Machine-learning estimates, not calculations

Within surrogate r2SCAN+rVV10, P-3m1 ZrS2(0001) on R-3 ZnPdF6(0001) is found to have a work of separation of 0.28 J/m².